{"compound": "orthorhombic Zr6Co2Rh", "space_group": "Immm", "method": "ML-DFT (r2SCAN)", "predicted band gap [eV]": 0.0}